Surrogate-model predictions

{"compound": "SiC", "space_group": "F-43m, no. 216", "system": "migration of the phosphorus interstitial, 3C, charge state -1", "method": "ML-estimated r2SCAN", "migration barrier [eV]": 1.59}